Predictions of a model fitted to DFT (not calculations).

InGa₃N₄(010) (Cm) [wurtzite (11-20)]/Ta₂Si(112) (I4/mcm) interface, coincidence cell 2 | ML-r²SCAN+rVV10 (remark: this method failed a lab check) | work of separation 3.21 J/m²
Na2Yb2B2TeO10 in P21/c | ML-DFT (r2SCAN) | hole mass 19.2 m_e